# Values estimated by a neural network for possibly hypothetical materials (not first-principles results)

[ML-r2SCAN meta-GGA] trigonal AgCdRhF6 (P-31c, #163): vibrational contribution to the free energy at 298 K = 0 meV atom⁻¹
[ML-r2SCAN meta-GGA] hexagonal Th3MnSi5 (P-62m, #189): vibrational contribution to the free energy at 298 K = -12 meV atom⁻¹
[ML-r²SCAN+U] monoclinic Sm3EuMn4Ni3O16 (Pm, #6): vibrational contribution to the free energy at 298 K = 37 meV atom⁻¹
[ML-r²SCAN+rVV10] Na2InBiSe4 (I-4): vibrational contribution to the free energy at 298 K = -53 meV atom⁻¹
[ML-r2SCAN meta-GGA] CuSCN (R3m): vibrational contribution to the free energy at 298 K = 37 meV atom⁻¹
[ML-r2SCAN meta-GGA] Al3Cu4Sb4Au (P4/nmm): vibrational contribution to the free energy at 298 K = -35 meV atom⁻¹
[ML-r²SCAN+rVV10] monoclinic LiVS2 (C2/m, #12): vibrational contribution to the free energy at 298 K = 10 meV atom⁻¹
[ML-r2SCAN meta-GGA] CuHgSe2 (I-42d): vibrational contribution to the free energy at 298 K = -58 meV atom⁻¹